## tetragonal Ru₆GaIn in P4/mmm
ML-r²SCAN results
ħω of the lowest plasmon: 19 eV

## tetragonal Ba₂YP₄Sb₃ in P4̄m2
ML-r²SCAN results
ħω of the lowest plasmon: 13 eV

## orthorhombic Mg₈Ni₂Pt in Imm2
ML-r²SCAN results
ħω of the lowest plasmon: 12 eV

## La8Co3Zn2 in P2/m
ML-r²SCAN results
ħω of the lowest plasmon: 11 eV

## tetragonal Cr₆FeCo in I4/mmm
ML-r²SCAN results
ħω of the lowest plasmon: 13 eV

## tetragonal TaVRh in P4mm
ML-r²SCAN results
ħω of the lowest plasmon: 13 eV

## tetragonal LaNiRhAl₂ in I4̄m2
ML-r²SCAN results
ħω of the lowest plasmon: 13 eV

## La2Pd3ZnGa4 in P-4m2
ML-r²SCAN results
ħω of the lowest plasmon: 13 eV